SrLaNiN2 (I4mm) / ML-PBEsol / incompressibility: 100 GPa
MgCu2P2 (P-3m1) / ML-r²SCAN / incompressibility: 99 GPa